Approximate values from a learned model for materials that may not exist.

rhombohedral CrCl3(0001) grown on InSe(0001) (P63/mmc) by ML-r2SCAN+rVV10 (remark: this method failed a lab check) -> separation work 0.21 J m⁻²
chalcopyrite AgAlTe2(101) grown on sodalite-type Ca4Al6O13(100) by ML-r2SCAN+rVV10 (remark: this method failed a lab check) -> separation work 0.82 J m⁻²
monoclinic MgV2O6(001) grown on CsCl-type LiTl(110) by ML-r2SCAN+rVV10 (remark: this method failed a lab check) -> separation work 1.04 J m⁻²
P42/mnm TiO2(101) on Pm-3m BaZrO3(100) by ML-r2SCAN+rVV10 (remark: this method failed a lab check) -> separation work 1.65 J m⁻²
Pbcn MgTe2O5(110) on Fd-3m Si(111) by ML-r2SCAN+rVV10 (remark: this method failed a lab check) -> separation work 2.01 J m⁻²
trigonal Ta2C(10-10) grown on rhombohedral BaTiO3(11-20) by ML-r2SCAN+rVV10 (remark: this method failed a lab check) -> separation work 2.59 J m⁻²
tetragonal Ga2AsP(100) [zincblende (110)] grown on orthorhombic Ba2ZnAs2(010) by ML-r2SCAN+rVV10 (remark: this method failed a lab check) -> separation work 0.69 J m⁻²
trigonal CaCd2As2(0001) grown on trigonal GaPO4(10-12) by ML-r2SCAN+rVV10 (remark: this method failed a lab check) -> separation work 1.25 J m⁻²